Rough figures, taken from calculations and perturbed at random.

Q: What is the approximate r2SCAN energy of segregation per defect for the Ru (11-22) GB + C interstitial (site #2)? A: about 0.0 eV.
For a system consisting of the I impurity in Al at T = 500 K, the approximate r2SCAN intergranular segregation free energy is -2.08 eV.
Within the approximate r²SCAN+rVV10 with HSE06 band edges approximation, the barrier height for electrons going from InSe to HfSSe for the HfSSe/InSe vdW heterojunction takes the value about -0.32 eV.
Going by approximate HSE06, the binding energy (isolated defects minus complex) for neutral pair from neutral constituents for the oxygen vacancy paired with the oxygen vacancy (V(O)–V(O)) in anatase titanium dioxide should be about -0.49 eV.
Modelling the P impurity in Cu at T = 500 K with approximate r2SCAN, one finds that the intergranular segregation free energy is about -0.80 eV.
Using approximate HSE06, we find that the binding energy (isolated defects minus complex) for C(N)³⁺ + Zn(Al)⁰ -> (C(N)–Zn(Al))³⁺ for C on N's site next to Zn on Al's site in wurtzite AlN (P63mc) (remark: C_N–Zn_Al(+3) has rearranged away from the named sites) is 3.34 eV.
Method: approximate r²SCAN+rVV10 with HSE06 band edges; property: barrier height for holes going from La₂O₃ to AlP; structure: P-3m1 La2O3(0001) on F-43m AlP(111)A; value: about -2.51 eV.
Approximate HSE06 | Sn in place of Ge or Si at the interface of Si0.5Ge0.5 on Si(001) (1.69×10¹⁴ per cm²) (remark: the alloy is an ordered stand-in) | E(impurity at interface) − E(impurity in bulk Si) | about 0.0 eV
The approximate HSE06 + SOC barrier height for holes going from In₀.₀₆₂₅Ga₀.₉₃₇₅As to In₀.₃₇₅Al₀.₆₂₅P for an InₓGa₁₋ₓAs (x = 0.0625)/InₓAl₁₋ₓP (x = 0.375) heterostructure on a (001) In₀.₄₃₇₅Ga₀.₅₆₂₅P substrate is 0.85 eV.
[approximate r2SCAN] The ε(2-/3-) − E_v for a tungsten-on-hafnium substitution paired with a silicon-on-hafnium substitution (W(Hf)–Si(Hf)) in baddeleyite-type hafnium oxide (remark: some electrons of Si_Hf–W_Hf(-3) may be the host's own) is about 4.79 eV.
For reference, the approximate r²SCAN+rVV10 with HSE06 band edges barrier height for electrons going from GeH to GeSe for the GeSe/GeH vdW heterojunction is 0.2 eV.
